# Predictions of a model fitted to DFT for materials that may not exist (not first-principles results)

1. vanadium monotelluride (space group Pnma, No. 62): ML-BEEF-vdW mass density 6.84 g cm⁻³
2. Sn2NiLi2 (space group I41/amd, No. 141): ML-DFT (r2SCAN) spin polarization of the current 23 %
3. Au4Ag5In (space group P2/m): ML-DFT (r2SCAN) transverse speed of sound 1.33 km/s
4. langbeinite-type Mo3Mg2Cs2O12, at 300 K: ML-DFT (r2SCAN) κph 0.85 W/(m·K)